compound  theory  interface energy [J m-2]
nickel antimonide/gallium antimonide (110) contact  ML-DFT-r2SCAN  0.72